# Values estimated by a neural network for real and hypothetical materials

formula; symmetry; system; functional; remark; result
PbHfO3/YInO3 on KTaO3(001); -; -; an ML model of a dielectric-dependent hybrid + SOC; this method failed a lab check; hole barrier from PbHfO₃ into YInO₃ 0.61 eV
ordered Cd₀.₂₅Zn₀.₇₅Se; P-43m, #215; palladium at the cadmium position (Pd_Cd), under the most favorable growth conditions for the defect; ML-r²SCAN with HSE06 band edges; further charges may be stable; defect formation energy with E_F halfway between the VBM and CBM 1.12 eV
TiCoAs2; P4/nmm; -; ML-r²SCAN; -; estimated energy gap 0.00 eV
Ni(001) on KTaO3(110) (cubic perovskite structure); -; -; ML-r²SCAN+rVV10; this method failed a lab check; work of separation W_sep 1.39 J/m2
CaTiO₃/LaAl₀.₇₅Y₀.₂₅O₃ heterojunction on LaGaO₃(001); -; -; an ML model of a dielectric-dependent hybrid + SOC; this method failed a lab check; electron barrier from CaTiO₃ into LaAl₀.₇₅Y₀.₂₅O₃ 2.37 eV
amorphous Ge36Te21Ti6S37; -; -; ML-r²SCAN with HSE06's shift; "a learned potential made the glass; this method failed a lab check"; estimated E_Tauc 0.91 eV
Al₈BC₅(11-1) slab; Cm, #8; -; ML-r²SCAN; -; surface energy per unit area 1.53 J/m2
Gd₂Ti₂O₅Te₂(001) slab; I4/mmm, #139; -; ML-r²SCAN; -; electron work function 5.56 eV
Sm₃PuIrO₁₀; Pm, #6; -; ML-r²SCAN; -; formation energy per atom -2.84 eV/atom
Pb3(MoO3)2I2; C2/c; -; ML-r²SCAN; -; high-frequency dielectric constant 6.55
AcGaN₂; Pna2₁, #33; neutral nitrogen vacancy (V_N), nitrogen chemical potential at its upper limit; ML-r²SCAN; -; formation energy 2.58 eV
BaHf₂Pb₃(10-13) slab; P-3m1, #164; -; ML-r²SCAN; -; electron work function 3.48 eV
K2VHTe2; C2/m; -; ML-r²SCAN+U; -; estimated energy gap 0.96 eV
LaNd₃V₆O₁₄; Ia-3, #206; oxygen vacancy migration, ion charge: -2, path: the easiest; ML-HSE06 on a learned potential's paths; -; migration energy 0.70 eV
PbGaIO₆; P312, #149; -; ML-r²SCAN+rVV10; -; estimated energy gap 2.35 eV
film of HfIr₃(111) on TaVO₅(100); -; -; ML-r²SCAN+rVV10; this method failed a lab check; work of separation W_sep 1.37 J/m2